Calculated results with some random noise added

We ran approximate HSE06 hybrid DFT on Mg on Al's site next to Zn on Al's site in wurtzite AlN (P63mc) and found that its binding energy (positive if they attract) (Mg_Al(0) + Zn_Al(+1) → Mg_Al–Zn_Al(+1)) is 0.04 eV.

We ran approximate HSE06 hybrid DFT on Cl migration by the vacancy mechanism in Al2O3 (R-3c) (corundum, on O's site, paired with a vacancy of O, charge +1) (remark: At the highest saddle the closed shell isn't the lowest electronic state) and found that its migration barrier (within the (0 0 1) plane) is 4.4 eV.

We ran approximate HSE06 hybrid DFT on nitrogen on the oxygen site complexed with strontium on the hafnium site (N_{O}–Sr_{Hf}) in HfO₂ (Pca2₁) and found that its transition level above valence band (+1/0) is 1.99 eV.